crystal	space group	system	functional	result
germanium-silicon-antimony-tellurium-selenium glass (46 at.% Ge, 18 at.% Si, 8 at.% Sb, 9 at.% Te and 19 at.% Se)	-	-	an ML model of a learned potential	density 4.62 g/cm³
Li$_3$Al$_2$N$_3$	No. 166	(0001) surface plane	ML-DFT (r2SCAN)	ionization potential 2.92 eV